Machine-learning estimates for known or invented materials.

With ML-r2SCAN+U and HSE06, we obtain for monoclinic BaMo2O16P4 [P21/c, No. 14] an ε(0) of 8.7.
Calculations on triclinic NbZrLaBaO7 [P-1, No. 2] with ML-r2SCAN+U yield an effective mass of electrons of 1.42 m₀.
With ML-HSE06 + spin-orbit coupling, we obtain for the junction between CdSe0.625S0.375 and Cd0.6875Mg0.3125S0.25Te0.75 on InP(001) (remark: this method failed a lab check) a conduction-band edge of Cd0.6875Mg0.3125S0.25Te0.75 above that of CdS0.375Se0.625 of 0.73 eV.
With ML-DFT-r2SCAN, we obtain for a monoclinic Rh7Y3P4(100) slab [C2/m, No. 12] a work function of 3.52 eV.
With ML-DFT-r2SCAN, we obtain for the (021) surface of Zn11Cu4Si9 [Cmmm] a surface energy of 0.74 J/m².
With ML-r2SCAN with HSE06 band edges, we obtain for the FeGe/Si(110) metal-semiconductor junction (remark: this method failed a lab check) a barrier height ΦBn of 0.45 eV.
With ML-DFT-r2SCAN, we obtain for trigonal CoAsF6 [P-31c, No. 163] a high-frequency relative permittivity of 2.48.
With ML-DFT-r2SCAN, we obtain for a hexagonal Ir3Os3Ti(12-30) slab [P63/m, No. 176] a work function of 5.03 eV.
With ML-r2SCAN+rVV10, we obtain for a cubic InSr3N(110) slab [Pm-3m, No. 221] a surface energy of 0.70 J/m².
With ML-DFT-r2SCAN, we obtain for HfMg4As4C2O20 [Cmmm] an ε(0) of 10.2.
Calculations on amorphous Fe37Ni26B32Zr5 with ML-DFT-r2SCAN (remark: a learned potential made the glass) yield a mass density (ρ) of 7.36 g/cm³.
With ML-DFT-r2SCAN, we obtain for Ag3Ru on ZrO2, with 4.5 O/nm² at the interface (remark: a learned potential made the glass) an unrelaxed W_sep of 2.44 J/m².
Calculations on monoclinic Ag6Te2Se [C2/m, No. 12] with ML-DFT-r2SCAN yield an estimated band gap of 0.00 eV.
Calculations on Cd6Sb2AsBr3 [C2/m] with ML-r2SCAN+rVV10 yield an estimated band gap of 0.75 eV.
With ML-r2SCAN+rVV10 with HSE06 band edges, we obtain for 1L-α-In2Se3 (octahedral In down) contacted by Cu(110) (remark: this method failed a lab check) a barrier height ΦBn of -0.49 eV.
With ML-r2SCAN+rVV10, we obtain for monoclinic CaYbPo2As2 [Pm, No. 6] a ħω_p of 2.45 eV.